Estimates from a network trained on simulations for known or invented materials (not first-principles results).

With ML-r²SCAN+rVV10, we obtain for AgYTeS in P2$_1$ (at a temperature of 300 K) a median lifetime of the phonons responsible for heat conduction of 10.0 ps. With ML-r2SCAN, we obtain for Pd$_{15}$GaCr$_3$Al$_5$ in C2/m a density of states at the Fermi level of 0.376 per eV per atom.